Learned estimates of DFT results for possibly hypothetical materials (not calculations).

compound & symmetry & case & method & remark & result \\
\hline
La$_2$HgO$_4$ & P$\bar{3}$m1 & (01$\bar{1}$1) facet & ML-r²SCAN & - & E$_{vac}$ − E$_{VBM}$ 5.36 eV \\
glassy GeAsTeSe (atomic ratio Ge:As:Te:Se = 14:14:5:67) & - & - & ML-r²SCAN & a learned potential made the glass & ε(0) 9.5 \\